# Estimates from a network trained on simulations for materials that may not exist

ML-r2SCAN+rVV10 with HSE06 band edges run on Mg₂PN₃(100)/KCdF₃(110) [Pm3̄m] heterostructure finished: valence offset (film less substrate) = 3.13 eV
ML-r2SCAN+rVV10 with HSE06 band edges run on Pnma SnSe(100) on I4/mmm Na2HgO2(001) finished: valence offset (film less substrate) = 0.78 eV
ML-r2SCAN+rVV10 with HSE06 band edges run on FeF₂(101)/MgV₂O₆(201) heterostructure finished: valence offset (film less substrate) = 2.21 eV
ML-r2SCAN+rVV10 with HSE06 band edges run on F-43m InP(110) on F-43m ErNiSb(100) (remark: 4f levels left out) finished: valence offset (film less substrate) = -0.98 eV
ML-r2SCAN+rVV10 with HSE06 band edges run on GdAlO₃(110)/K₃OI(110) heterostructure, fit 2 (remark: 4f levels left out) finished: valence offset (film less substrate) = -2.79 eV
ML-r2SCAN+rVV10 with HSE06 band edges run on P-43m Cu3NbS4(110) on Pmn21 Te2SO7(010) finished: valence offset (film less substrate) = 3.78 eV
ML-r2SCAN+rVV10 with HSE06 band edges run on SrBi₂Ta₂O₉(110)/RuSi(110) heterostructure, fit 4 finished: valence offset (film less substrate) = -3.09 eV
ML-r2SCAN+rVV10 with HSE06 band edges run on BaMgF₄(010)/hexagonal CdS(101̄0) heterostructure, fit 2 finished: valence offset (film less substrate) = -3.96 eV